Calculated results with some random noise added

When the 1NN complex of substitutional B on the Si site with a single H interstitial in β-Si3N4 is calculated with approximate HSE06, the binding energy with pair and constituents neutral is 4.38 eV.